In place of calculations or measurements, all entries below give a machine-learned model's estimate of what the named method would yield. Some random noise has been added.

The table lists the surrogate r2SCAN bulk-to-interface transfer energy (dopant energy at the best interface site minus that in the semiconductor) for the Mo_i defect at the interface of NbGe2 (CrSi2 type) on Si(001) (remark: an idealized interface) as -1.9 eV.
Surrogate r2SCAN+rVV10 predicts the relaxed interfacial work of separation for the Pt3Sn(111)-on-V-ended VB2(0001) (aluminium diboride structure) interface carrying C at an areal density of 5.0 nm^-2 (remark: this method has passed no lab check, and failed one on pairs that react) to be about 3.7 J/m².
The binding energy (cost of moving the two defects far apart, all species neutral) obtained with surrogate HSE06 for the nearest-neighbour configuration of Mg substituting for Si and one Cr atom in an interstitial position in SiGe, ordered as zinc blende (the real alloy is random) is 1.9 eV.
This section concerns Fe at a site normally held by Ti and Cd substituting for Ti in adjacent positions in the SrTiO3 lattice, whose pair binding energy (neutral charge states, negative if unbound) in surrogate HSE06 is 0.24 eV.
Our surrogate r2SCAN estimate of the work of separation after relaxation for Cr(110) bonded to TiB(210) (FeB structure) with Al at an areal density of 12.8 nm^-2 in between (remark: not checked against measurements) is 3.6 J/m2.
The short answer is that the surrogate r2SCAN segregation energy per dopant atom for an interstitial Al atom at the interface that Si(110) forms with Sb (remark: an idealized interface) is -2.0 eV.
Surrogate r2SCAN minimum segregation energy (interface minus semiconductor interior, at the most favourable site) for the ScRu (relaxed from COD 1523180)/Si(001) interface with a substitutional Te atom (remark: an idealized interface): -1.4 eV.
Evaluating the work of separation (relaxed, with the impurity staying on whichever surface gives the lower energy) for an interface holding N at an areal density of 7.5 nm^-2 between Ag(111) and Fe2P-type Pd2Si(11-21) (remark: this method has passed no lab check, and failed one on pairs that react) with surrogate r2SCAN+rVV10 gives about 1.2 J/m2.
With the surrogate HSE06 functional, the neutral complex binding energy for the nearest-neighbour configuration of Cd at a site normally held by Si and the Fe-on-Si substitution in silicon works out to 0.35 eV.
The value we adopt for the surrogate HSE06 total cluster binding energy of the S2Be2V complex in Si (Fd-3m) (remark: all defects neutral) is 9.0 eV.
